Learned estimates of DFT results for real and hypothetical materials (not first-principles results)

[ML-r2SCAN with HSE06's shift] amorphous Si85Al15 oxynitride with 84% N (remark: a learned potential made the glass; this method failed a lab check): predicted Tauc-plot optical bandgap = 4.7 eV
[ML-r²SCAN] Nb3Hf on amorphous Al2O3 (remark: a learned potential made the glass; this method failed a lab check): effective gate work function φm,eff = 3.8 eV
[ML-r²SCAN] Zr7SbO16 in P1: shear modulus = 84 GPa
[ML-r2SCAN+rVV10 with HSE06 band edges] Ag6ZnBe2Si3Se12 in I-4, Ni on Be's site (remark: further charges may be stable): (0/-) level relative to the valence band maximum = 1.6 eV
[ML-r2SCAN+rVV10] Bi₁₂Se₁₉ in No. 11, neutral V_Bi defect, Bi-rich: defect formation enthalpy ΔHf = 1.9 eV
[ML-r2SCAN+U] CoCaBaF₆ in No. 163: predicted bandgap = 4.1 eV
[ML-r²SCAN] InCoTiMg in No. 1: shear modulus = 48 GPa
[ML-r²SCAN] CuAl₂Ti₆C₃N₄ in No. 107: formation energy = -1.3 eV atom⁻¹
[ML-r²SCAN] Mo3Re2C4 in P63/mmc: predicted bandgap = 0.0 eV
[ML-HSE06+SOC] CdS/Ga₀.₉₃₇₅In₀.₀₆₂₅As, pseudomorphic on InP(001) (remark: this method failed a lab check): conduction band discontinuity ΔEc (positive if higher in the second layer) = 0.1 eV
[ML-r²SCAN] Zr₅CaN₆ in No. 12: Drude plasma frequency = 5.7 eV
[an ML model of a dielectric-dependent hybrid+SOC] AgSbO₃/K₀.₅Ag₀.₅Ta₀.₇₅Sb₀.₂₅O₃, pseudomorphic on K₀.₅Ag₀.₅TaO₃(001) (remark: this method failed a lab check): valence band discontinuity ΔEv (positive if higher in the first layer) = 0.7 eV
[ML-r²SCAN] Se₄₄Ga₂₆Sb₁₈S₁₂ glass (remark: a learned potential made the glass): static k value = 17
[ML-r²SCAN] ReRb₃O₅ in No. 63: hole mass = 17 m_0
[ML-r2SCAN+rVV10] orthorhombic NiSi (111) on top of cubic C (100) (remark: this method failed a lab check): work of separation = 4.0 J/m^2
[ML-r2SCAN+rVV10] stack of two Ni₂BiTe₂ monolayers (remark: this method failed a lab check): work of separation = 0.44 J/m^2
[ML-RPBE] Bi₈Ta₆Mo₃ in No. 162, (0001) slab: H adsorption energy (RPBE) = 0.4 eV
[ML-r2SCAN with HSE06 band edges] benitoite-type MgKP₃O₉, N_O defect, growth conditions most conducive to defect formation (remark: further charges may be stable): midgap formation energy = 1.0 eV
[ML-r2SCAN+rVV10] amorphous Te5Mg3Se92 (remark: a learned potential made the glass): Young modulus = 13 GPa
[ML-r²SCAN] Cs2TiZrW2O8(AsO4)2 in P-1, (2-12) surface: specific surface energy = 0.4 J/m^2
[ML-r²SCAN] Th3Zr12Zn5SnAu6 in P21/m, (210) surface: meta-GGA (r2SCAN) adsorption energy for *S = -3.6 eV
[ML-r2SCAN+rVV10] Te₄₈Ag₃₁Se₂₁ glass (remark: a learned potential made the glass): energy of formation = 0.0 eV atom⁻¹
[ML-r2SCAN+rVV10] B₂O₃-ZnO-P₂O₅ glass (molar ratio 33.8:62.1:4.1) (remark: a learned potential made the glass): energy of formation = -2.2 eV atom⁻¹
[ML-r2SCAN+U on a learned potential's paths] YBaSi₂O₆ in No. 123, migration of the O vacancy, path: the easiest: migration energy ΔEm = 1.5 eV
[ML-r2SCAN+rVV10 with HSE06 band edges] P63mc GaN(11-20) on P3121 GeO2(10-10), fit 2: valence band discontinuity ΔEv (positive if higher in the film) = 2.0 eV
[ML-r²SCAN] MnAg₂SiSeS₃ in No. 1: predicted bandgap = 1.8 eV
[ML-r²SCAN] NaAlSe2 in I-42d: formation energy = -1.2 eV atom⁻¹
[ML-r²SCAN] FeGaAu₃ in No. 63: Drude plasma frequency = 4.7 eV
[ML-HSE] MoN₂ in No. 227: clamped-ion dielectric permittivity ε(∞) = 10
[ML-r²SCAN] CrCuAs₂S₆ in No. 4, (001) slab, from the bulk band edges: IP = 5.7 eV
[ML-HSE] HfB₈RuSe₂N₆O₂ in No. 14: predicted bandgap = 1.9 eV
[ML-r2SCAN, quasi-harmonic to first order] SnCrZnSc in No. 216: mean linear thermal expansion coefficient at 300 K from r2SCAN = 17 ×10⁻⁶ K⁻¹